Compound; Symmetry; Case; Method; Remark; Result
amorphous Pb60Ga30Sn10 oxide; -; -; ML-r²SCAN; a learned potential made the glass; low-frequency dielectric constant 17.5
SrCa₇Nb₂₁Sn₂₁; P2₁/m, #11; -; ML-r²SCAN; -; shear modulus 51 GPa
bilayer AgSe; -; -; ML-r2SCAN+rVV10; this method failed a lab check; work of separation W_sep 0.383 J m-2
HfO₂; P-3m1, #164; O diffusion via vacancies, ion charge: -2, path: the easiest; ML-r2SCAN+rVV10 on a learned potential's paths; -; migration barrier Em 0.82 eV
Al₀.₁₂₅Ga₀.₈₇₅As₀.₆₂₅Sb₀.₃₇₅/In₀.₅Al₀.₅P heterostructure, coherently strained to (001)-oriented In₀.₉₆₂Ga₀.₀₃₈P; -; -; ML-HSE06+SOC; this method failed a lab check; VBO (first layer − the second layer) 0.88 eV
olivine-type Mg₂SiO₄(100) with a Pd(111) overlayer; -; -; ML-r2SCAN+rVV10 with HSE06 band edges; -; electron injection barrier 4.12 eV
Hf4NbFe3B4Rh2; Amm2; -; ML-r²SCAN; -; formation energy from the elements -0.64 eV atom⁻¹
Sc2PuO2(PO4)2; C2221; -; ML-r2SCAN+U; -; formation energy from the elements -3.24 eV atom⁻¹
ilmenite-type MgTiO₃(0001) with a TiAl(101) overlayer; -; -; ML-r2SCAN+rVV10; this method failed a lab check; W_sep 1.47 J m-2
amorphous As34Te66; -; -; ML-r2SCAN+D3; a learned potential made the glass; formation energy per atom 0.12 eV atom⁻¹
BaIr₂Ga₉; P6/mmm, #191; -; ML-r²SCAN; -; electron-phonon resistivity at 300 K 37.8 μΩ·cm
Cs₁₀Co₃Ni₂Se₅; Pc, #7; (001) slab; an ML model of the study of adsorption in HSE06+D4 (starting from r2SCAN's structures); -; S* adsorption energy ΔE_ads (hybrid DFT, HSE06+D4) -1.65 eV
Pb₂CoWO₆; C2/m, #12; (100) slab; ML-r2SCAN+rVV10; -; surface formation energy 0.87 J m-2
Ca-terminated orthorhombic perovskite-type CaSnO₃(010) with a Li(110) overlayer; -; -; ML-r2SCAN+rVV10; this method failed a lab check; W_sep 1.14 J m-2
Si-doped ZrO₂ glass (3 cation % Si); -; -; ML-r²SCAN; a learned potential made the glass; low-frequency dielectric constant 23.6
bilayer In₂S₅; -; -; ML-r2SCAN+rVV10; this method failed a lab check; work of separation W_sep 0.380 J m-2
BaZnIn₂SO₄; P3₂21, #154; -; ML-r²SCAN; -; ε∞ 4.30
PdGeO₄; C2/m, #12; Sb_Ge; ML-HSE; further charges may be stable; donor level (+/0) above Ev 2.30 eV
a-ZrO₂–GaPt interface; -; -; ML-r²SCAN; "a learned potential made the glass; this method failed a lab check"; effective work function 4.20 eV
Y₃AuO₆; Cmmm, #65; Va_O; ML-DD-RSH-CAM; further charges may be stable; acceptor level (0/-) above Ev 3.55 eV
Nd₂Si₂PbS₆O₂; Cc, #9; -; ML-HSE; -; ε∞ 5.30
Cs₄RuO₄; I4/m, #87; -; ML-r2SCAN+rVV10; -; effective mass of holes 21.1 m0
KF(100)/TiO₂(101) (P4₂/mnm) heterojunction; -; -; ML-r2SCAN+rVV10 with HSE06 band edges; -; VBO (film − the substrate) -2.13 eV
hafnium lanthanum lutetium oxide glass (Hf₀.₅₈La₀.₂₂Lu₀.₂O₁.₇₉); -; -; ML-r2SCAN with HSE06's shift; "a learned potential made the glass; this method failed a lab check"; predicted optical gap E_opt from Tauc extrapolation 5.48 eV